The (0001) facet of VNiRh2 in No. 166 was studied in ML-r²SCAN, where its r2SCAN-calculated adsorption energy E_ads for H2O equals -0.58 eV. Within ML-r2SCAN with hybrid band edges, a Si channel with an a-B0.6Y0.4O1.29N0.14 dielectric (remark: a learned potential made the glass; this method failed a lab check) is found to have a conduction band discontinuity (B0.6Y0.4O1.29N0.14 minus Si) of 2.27 eV.